Learned estimates of DFT results for known or invented materials (not simulated directly)

Ni3Cr2Ti(SbO4)6 (R3) was studied in ML-r2SCAN+U, where its log-log slope of magnetic moment versus volume equals 0.34.
PdHf4Te8 (C2/m) was studied in ML-r2SCAN meta-GGA, where its reflectivity at 633 nm equals 38.8 %.
Pb2Li4OF10 (P-1) was studied in ML-r2SCAN meta-GGA, where its density equals 5.42 g/cc.
La2GeB3SbO12 (R3m) was studied in ML-r2SCAN meta-GGA, where its Debye characteristic temperature equals 520 K.
CsSm(CO3)2 (C2/c) was studied in ML-r2SCAN meta-GGA (remark: 4f levels left out), where its predicted band gap volume deformation potential equals -2.40 eV.
Within ML-HSE06 hybrid DFT, C20H18N2O2P2 (P-1) is found to have a predicted band gap including spin-orbit coupling of 3.73 eV.
Sc5Al5Ag3Sn2Te25 (F-43m) was studied in ML-r2SCAN+rVV10, where its cohesive energy (E_coh) equals 3.57 eV per atom.
CrZrBr6 (P-31c) was studied in ML-r2SCAN+U+rVV10, where its density equals 4.40 g/cc.
Y(MoO4)Br (C2/m) was studied in ML-HSE06 hybrid DFT, where its predicted Eg^dir equals 3.14 eV.
Sr2AlPd2 (Immm) was studied in ML-r2SCAN meta-GGA, where its bare conduction-electron plasma energy Ep equals 4.29 eV.
rubidium zinc fluoride (RbZnF3) (P63/mmc) was studied in ML-r2SCAN meta-GGA, where its αe equals 3.70.
Within ML-r2SCAN+rVV10, Rb2CuAl4Sb2 (I4/mmm) is found to have a density of 4.09 g/cc.
Ti2Be2Si3Ge (P21) was studied in ML-r2SCAN meta-GGA, where its C13 equals 51 GPa.
Ag2RbSbF6 (R3) was studied in ML-r2SCAN + SOC, where its r2SCAN band gap with spin-orbit coupling equals 3.04 eV.
Ba2La6Ni3GeB24 (Pm) was studied in ML-r2SCAN meta-GGA, where its total DOS at the Fermi energy equals 0.257 per eV per atom.
Within ML-r2SCAN meta-GGA, Zr2CoRhSb2 (I-42d) is found to have a Young's modulus of elasticity of 195 GPa.
Within ML-r2SCAN and r2SCAN+rVV10, Ag4ZrTe4 (I-42m) is found to have an ionic part of the relative permittivity of 1.05.
Within ML-r2SCAN+rVV10, Co(0001) on Nb2C(0001) (anti-CdI2 structure) (remark: this method failed a lab check) is found to have an equilibrium wetting angle θeq of 13 degrees.
Within ML-r2SCAN meta-GGA, V4TlAlNa2 (P-6m2) is found to have a Young's modulus of elasticity of 62 GPa.
InSiPd10 (P-6m2) was studied in ML-r2SCAN meta-GGA, where its ρ × λ (worst axis) equals 15.7 ×10⁻¹⁶ Ω m².
tetragonal SrGa4(101) on a cubic BeTe(110) substrate was studied in ML-r2SCAN+rVV10, where its shortest interfacial contact distance equals 2.35 Å.
Al6In6GaP13 (P21) (at 300 K) was studied in ML-r2SCAN meta-GGA, where its phonon thermal conductivity κph in grains of size 100 nm equals 6.2 W m-1 K-1.
C16H14CdN4O2S2 (P21/c) was studied in ML-r2SCAN+rVV10 shifted to the HSE06 gap, where its static refractive index n(0) equals 1.83.
The point defect Vac_N^0 in MgTh4N5 (I4/m) was studied in ML-r2SCAN meta-GGA, where its change in total supercell magnetisation on introducing a vacancy equals -0.001 μB.